Approximate values: calculated results with some random noise added.

Note that the approximate r2SCAN+rVV10 with HSE06 band edges valence offset (film less substrate) for Fm-3m Rb2PbCl6(110) on F-43m BN(110) is -0.59 eV.
The approximate dielectric-dependent hybrid + SOC functional places the electron barrier from the first layer into the second for LaAl0.75Sc0.25O3/AgTa0.5Nb0.5O3 on LaAl0.75Sc0.25O3(001) (remark: this method failed a lab check: barrier for electrons) at about -2.3 eV.
Our approximate HSE06 estimate of the transition level above valence band (-3/-4) for Y_Zr–Ta_Hf in monoclinic HfZrO4 (HZO) (#7, chemically ordered alloy) (remark: some electrons of Ta_Hf–Y_Zr(-3) may be the host's own; some electrons of Ta_Hf–Y_Zr(-4) may be the host's own) is about 5.28 eV.
If approximate HSE06 is used for Be on C's site next to Si on C's site in C (Fd-3m), the resulting binding energy (positive if they attract) (Be_C(-1) + Si_C(0) → Be_C–Si_C(-1)) is about 0.08 eV.
Approximate r2SCAN+rVV10 work of separation for the praseodymium nitride (100)/calcium molybdate (001) interface: 1.11 J/m².
